ML-r2SCAN+rVV10 with HSE06 band edges gives the R3m KNO3(11-20)/R-3m NiCl2(0001) heterojunction a valence offset (film less substrate) of 0.61 eV.
ML-r2SCAN with hybrid band edges predicts that a film of a-B0.6Ca0.4O1.3 on 4H-SiC (remark: a learned potential made the glass; this method failed a lab check) has an electron barrier of 1.47 eV.